Machine-learning estimates, not calculations

Compound, Symmetry, Case, Functional, Result
wurtzite AlN, P63mc, Ga on Al's site next to interstitial Cl, ML-estimated hybrid DFT (HSE06), complex binding energy (positive = bound) for Ga_Al^0 + Cl_i^1+ ⇌ (Ga_Al–Cl_i)^1+ 0.12 eV
2H-WS2, P63/mmc, H-Sc pair (H_i–Sc_W), ML-estimated hybrid DFT (HSE06), complex binding energy (positive = bound) for Sc_W^1- + H_i^1+ ⇌ (Sc_W–H_i)^0 1.06 eV